Calculated results with some random noise added

{"formula": "zinc-blende ZnTe", "case": "-1 state of the H interstitial", "xc": "approximate r2SCAN", "energy barrier for diffusion (excluding formation) (in all three dimensions) [eV]": 0.96}
{"formula": "polar orthorhombic HfO2", "case": "S_i, q = -2", "xc": "approximate r2SCAN", "diffusion barrier (along [0 0 1]) [eV]": 1.06}
{"formula": "SiC", "sg": "F-43m", "case": "interstitial titanium diffusion, 3C, charge +4", "xc": "approximate r2SCAN", "migration energy (in all three dimensions) [eV]": 3.76}
{"formula": "cuprite Cu2O", "case": "interstitial In with charge +1", "xc": "approximate r2SCAN", "rate-limiting migration barrier (in all three dimensions) [eV]": 0.14}
{"formula": "TiO2", "case": "H_i in the +1 charge state, anatase", "xc": "approximate r2SCAN", "migration energy (within the (0 0 1) plane) [eV]": 0.27}